Machine-learning estimates, not calculations

## o-HfO2 (space group Pca21), complex of Mg at a Hf site and a Li interstitial
ML-HSE06 results
remark: shallow levels aren't counted
transition level above valence band (-1/-3): 5.96 eV